These calculated values have been blurred a little, so none is exact.

What does approximate r²SCAN give for the minimum energy found with respect to the nearest pair for charge 0 and defect–defect distance 4.28 Å of Ca on Hf's site next to a vacancy of O in monoclinic HfO2 (P21/c)? 0.87 eV.
Applied to the magnesium–indium complex (MgGa–InGa) in GaN, approximate r²SCAN gives the minimum energy found with respect to the nearest pair for charge -1 and defect–defect distance 4.5 Å as 0.0 eV.
According to approximate r²SCAN, the minimum energy found with respect to the nearest pair for charge -1 and defect–defect distance 4.52 Å for the vacancy–gallium complex (VSi–GaSi) in Si equals 1.01 eV.
Next is N on O's site next to Nb on Zr's site in monoclinic ZrO2 (P21/c), where approximate r²SCAN puts the minimum energy found with respect to the nearest pair for charge 0 and defect–defect distance 4.94 Å at 0.65 eV.
Within the approximate r²SCAN approximation, the minimum energy found with respect to the nearest pair for charge 0 and defect–defect distance 3.56 Å for Ca on Al's site next to F on O's site in α-Al2O3 (R-3c) takes the value about 0.4 eV.
Turning to the nitrogen–magnesium complex (NO–MgHf) in m-HfO2, the approximate r²SCAN minimum energy found with respect to the nearest pair for charge -3 and defect–defect distance 4.49 Å amounts to -0.37 eV.
Our approximate r²SCAN estimate of the minimum energy found with respect to the nearest pair for charge -2 and defect–defect distance 3.76 Å for Al on Si's site next to N on O's site in Si2N2O (Cmc21) is -0.86 eV.
For a system consisting of C on O's site next to La on Zr's site in HfZrO4 (Pc, an ordered alloy), the approximate r²SCAN minimum energy found with respect to the nearest pair for charge -3 and defect–defect distance 4.17 Å is -0.84 eV.
System: C on N's site next to Cd on Ga's site in wurtzite GaN (P63mc); functional: approximate r²SCAN; minimum energy found with respect to the nearest pair for charge -2 and defect–defect distance 4.54 Å: -0.54 eV.
Next is the zirconium–calcium complex (ZrHf–CaHf) in monoclinic HfO2, where approximate r²SCAN puts the minimum energy found with respect to the nearest pair for charge -2 and defect–defect distance 4.54 Å at about 0.05 eV.
The minimum energy found with respect to the nearest pair for charge +1 and defect–defect distance 4.24 Å that approximate r²SCAN assigns to Y on Ti's site next to a vacancy of O in anatase TiO2 (I41/amd) (remark: Y_Ti–v_O(+1) is lower with its parts further apart) is about -0.1 eV.
If you need the minimum energy found with respect to the nearest pair for charge +2 and defect–defect distance 4.91 Å for Si on In's site next to Te on As's site in CuAu-I ordered InGaAs2 (P-4m2, an ordered alloy), approximate r²SCAN gives about -0.36 eV.
The entry for the titanium–carbon complex (TiHf–CO) in m-HfO2 records the approximate r²SCAN minimum energy found with respect to the nearest pair for charge -2 and defect–defect distance 4.36 Å as about 0.86 eV.
In this work, the minimum energy found with respect to the nearest pair for charge 0 and defect–defect distance 4.05 Å for the vacancy–carbon complex (VO–CO) in m-ZrO2 at the approximate r²SCAN level is 0.95 eV.
With exchange and correlation described by approximate r²SCAN, the minimum energy found with respect to the nearest pair for charge 0 and defect–defect distance 4.47 Å for the niobium–nitrogen complex (NbZr–NO) in baddeleyite (ZrO2) is 0.28 eV.
The value we adopt for the approximate r²SCAN minimum energy found with respect to the nearest pair for charge -3 and defect–defect distance 4.28 Å of the vacancy–fluorine complex (VHf–FO) in m-HfO2 is 1.24 eV.
Q: What is the approximate r²SCAN minimum energy found with respect to the nearest pair for charge 0 and defect–defect distance 3.52 Å for the scandium–fluorine complex (ScHf–FO) in o-HfO2 (Pca21, No. 29)? A: 0.2 eV.
The approximate r²SCAN data give the minimum energy found with respect to the nearest pair for charge -2 and defect–defect distance 3.64 Å for the carbon–beryllium complex (CN–BeAl) in AlN as -0.38 eV.
